ML estimates for possibly hypothetical materials.

When MgV4O10 (Pmm2) (T = 300 K) is calculated with ML-r2SCAN, the isotopically pure lattice thermal conductivity is 4.5 W/(m K).

When C20H16N6O8Se2 (P-1) is calculated with ML-r2SCAN+rVV10, the hole mass is 6.4 m_e.